ordered In0.25Al0.75P [P-43m, #215], Si_{Al}; an ML model of the study of a defect (r2SCAN, against HSE06's band edges) (remark: further charges may be stable); formation energy of the defect with the Fermi level at mid-gap, under growth conditions that favour it 0.1 eV
LiGaSi13As8 [P-43m, #215], V_{Si}, in the growth that favours it most; ML-r2SCAN+rVV10 with HSE06 band edges (remark: further charges may be stable); formation energy with the Fermi level at midgap 2.1 eV
ZnSeO4 [Pnma], O vacancy, in the growth that favours it most; ML-r2SCAN with HSE06 band edges (remark: further charges may be stable); formation energy with the Fermi level at midgap 0.8 eV
NbTeSeI2 [P1, #1], N_{i}; an ML model of the study of a defect (r2SCAN+rVV10, against HSE06's band edges) (remark: further charges may be stable); formation energy of the defect with the Fermi level at mid-gap, under growth conditions that favour it 3.0 eV
Sr2La2O5 [Cmce], interstitial Mn; an ML model of the study of a defect (r2SCAN, against HSE06's band edges) (remark: further charges may be stable); formation energy of the defect with the Fermi level at mid-gap, under growth conditions that favour it 2.2 eV
CaYCuTeSe2 [Cmcm, #63], Li_{Ca}, in the growth that favours it most; ML-r2SCAN+rVV10 with HSE06 band edges (remark: further charges may be stable); formation energy with the Fermi level at midgap 0.1 eV
MgAlSbTe [R3m, #160], Ni_{Mg}, in the growth that favours it most; ML-r2SCAN+rVV10 with HSE06 band edges (remark: further charges may be stable); formation energy with the Fermi level at midgap 1.9 eV
GaTe [C2/m, #12], Cl_{Te}, in the growth that favours it most; ML-r2SCAN+rVV10 with HSE06 band edges (remark: further charges may be stable); formation energy with the Fermi level at midgap 1.2 eV
Sr3CaCuGe4SeO15 [P-1, #2], H_{O}, in the growth that favours it most; ML-r2SCAN with HSE06 band edges (remark: further charges may be stable); formation energy with the Fermi level at midgap 1.4 eV
Ba4Pt2HfSiO12 [R-3m, #166], Na_{Ba}; an ML model of the study of a defect (r2SCAN+rVV10, against HSE06's band edges, with one trapped carrier's self-interaction removed) (remark: further charges may be stable); formation energy of the defect with the Fermi level at mid-gap, under growth conditions that favour it 0.0 eV
half-Heusler ZrCoBi, H_{i}, in the growth that favours it most; ML-r2SCAN with HSE06 band edges (remark: further charges may be stable); formation energy with the Fermi level at midgap 1.0 eV
Al5GeSb3Te [P1], interstitial O; an ML model of the study of a defect (r2SCAN+rVV10, against HSE06's band edges) (remark: further charges may be stable); formation energy of the defect with the Fermi level at mid-gap, under growth conditions that favour it 2.4 eV
Ag2HgSiSe2S2 [P1, #1], V_{Si}, in the growth that favours it most; ML-r2SCAN with HSE06 band edges (remark: further charges may be stable); formation energy with the Fermi level at midgap 1.7 eV
La2HfSe5 [Pnma, #62], V_{Hf}, in the growth that favours it most; ML-r2SCAN+rVV10 with HSE06 band edges (remark: further charges may be stable); formation energy with the Fermi level at midgap 1.6 eV
FeMgVO5 [P2_1/c, #14], v_{Fe}, in the growth that favours it most; ML-r2SCAN with HSE06 band edges (remark: further charges may be stable); formation energy with the Fermi level at midgap 4.0 eV
ErMoO4Cl [C2/m, #12], Cd_{Er}, in the growth that favours it most; ML-r2SCAN with HSE06 band edges (remark: further charges may be stable); formation energy with the Fermi level at midgap 1.2 eV
K3BSe3 [P2_1/m, #11], Se_{i}, in the growth that favours it most; ML-r2SCAN+rVV10 with HSE06 band edges (remark: further charges may be stable); formation energy with the Fermi level at midgap 0.6 eV
W2Si3As3Se4 [P-6, #174], Bi_{Se}; an ML model of the study of a defect (r2SCAN+rVV10, against HSE06's band edges) (remark: further charges may be stable); formation energy of the defect with the Fermi level at mid-gap, under growth conditions that favour it 1.4 eV
CaZn2As2 [P-3m1, #164], Fe_{Zn}, in the growth that favours it most; ML-r2SCAN with HSE06 band edges (remark: further charges may be stable); formation energy with the Fermi level at midgap 0.4 eV
ScNbO4 [P2/c, #13], Zr_{Sc}, in the growth that favours it most; ML-r2SCAN with HSE06 band edges (remark: further charges may be stable); formation energy with the Fermi level at midgap -1.4 eV
Na2Cu4S3 [C2/m, #12], Ca_{Na}, in the growth that favours it most; ML-r2SCAN with HSE06 band edges (remark: further charges may be stable); formation energy with the Fermi level at midgap 1.0 eV
CaB4S7 [Pmn2_1, #31], H_{i}, in the growth that favours it most; ML-r2SCAN with HSE06 band edges (remark: further charges may be stable); formation energy with the Fermi level at midgap 1.8 eV
Ba2CaAs4 [Fdd2, #43], V_{Ca}, in the growth that favours it most; ML-r2SCAN+rVV10 with HSE06 band edges (remark: further charges may be stable); formation energy with the Fermi level at midgap 1.9 eV
Sc2Ge2Te5 [P2, #3], Sc_{i}, in the growth that favours it most; ML-r2SCAN+rVV10 with HSE06 band edges (remark: further charges may be stable); formation energy with the Fermi level at midgap 2.2 eV
PdSiSe3 [C2/m, #12], Au_{i}; an ML model of the study of a defect (r2SCAN+rVV10, against HSE06's band edges) (remark: further charges may be stable); formation energy of the defect with the Fermi level at mid-gap, under growth conditions that favour it 0.9 eV
Cu2InAlS4 [I-4], Ta on In's site, in the growth that favours it most; ML-r2SCAN with HSE06 band edges (remark: further charges may be stable); formation energy with the Fermi level at midgap 1.5 eV
Ba2In2O5 [C2/m], K on Ba's site, in the growth that favours it most; ML-r2SCAN with HSE06 band edges (remark: further charges may be stable); formation energy with the Fermi level at midgap 0.3 eV
MgZrVSnO6 [R-3m, #166], native vanadium interstitial, in the growth that favours it most; ML-r2SCAN with HSE06 band edges (remark: further charges may be stable); formation energy with the Fermi level at midgap 3.2 eV
AgMg2YSe4 [I-42m, #121], Cu_{Mg}, in the growth that favours it most; ML-r2SCAN+rVV10 with HSE06 band edges (remark: further charges may be stable); formation energy with the Fermi level at midgap 0.4 eV
Fr2NaAlP2 [Ibam, #72], Al_{P}, in the growth that favours it most; ML-r2SCAN with HSE06 band edges (remark: further charges may be stable); formation energy with the Fermi level at midgap 2.0 eV
KCuCO3 [Cmce, #64], Te_{O}, in the growth that favours it most; ML-r2SCAN with HSE06 band edges (remark: further charges may be stable); formation energy with the Fermi level at midgap 2.2 eV